Machine-learning estimates, not calculations

film of cubic Cs2PtCl6(110) on SiO2(100) (P41212); surrogate r2SCAN+rVV10; work of separation (WoS): 0.8 J/m²